Estimates, from a fitted model

The standard ML-estimated thermal conductivity of CsAgSe is 0.63 W/m·K.

Summary
Y₂MgSi₂ (P4/mbm, no. 127)
ML-estimated modulus of rigidity: 60 GPa